Properties predicted by machine learning for possibly hypothetical materials (not simulated directly):

ML-r²SCAN run on RuCuAg (Fdd2) finished: volume = 14.3 Å³/atom
ML-r²SCAN run on Zr₇GaCu₄Bi₁₂ (P4̄2m) finished: volume = 23.4 Å³/atom